Machine-learning estimates, not calculations

ML-estimated HSE run on rhombohedral LaAlO3 in R-3c, B on La's site next to Na on La's site (remark: shallow levels aren't counted) finished: charge-state transition level (2-/1-) referenced to the VBM = 0.85 eV
surrogate HSE run on α-Al2O3 in R-3c, no. 167, Sn-Mg pair (Sn(Al)–Mg(Al)) (remark: shallow levels aren't counted) finished: charge-state transition level (2-/0) referenced to the VBM = 6.26 eV
ML-predicted HSE run on polar orthorhombic HfO2 in Pca21, no. 29, I hopping between interstitial positions, 1- charge state finished: migration barrier = 1.1 eV
ML-HSE run on alpha-quartz SiO2 in P3221, no. 154, O-Ca pair (O(i)–Ca(Si)) (remark: shallow levels aren't counted) finished: charge-state transition level (1-/0) referenced to the VBM = 2.66 eV
surrogate HSE run on rutile GeO2 in P42/mnm, no. 136, Zn-Al pair (Zn(Ge)–Al(Ge)) finished: binding energy E_b for Fermi energy at the valence band edge (isolated defects minus complex) = 0.63 eV
surrogate HSE run on InGaZnO4 in P2/m, no. 10, Sn-Ge pair (Sn(In)–Ge(Ga)), chemically ordered alloy finished: binding energy E_b for Fermi energy at the conduction band edge (isolated defects minus complex) = -0.36 eV
ML-HSE run on 4H-SiC in P63mc, C on Si's site next to Zn on C's site finished: binding energy E_b for C(Si) (q = 0) + Zn(C) (q = +2) → (C(Si)-Zn(C)) (q = +2) (isolated defects minus complex) = 2.22 eV
ML-estimated HSE run on bixbyite In2O3 in Ia-3, no. 206, Cr-vacancy pair (Cr(i)–V(In)) finished: binding energy E_b for V(In) (q = 0) + Cr(i) (q = +1) → (V(In)-Cr(i)) (q = +1) (isolated defects minus complex) = 4.38 eV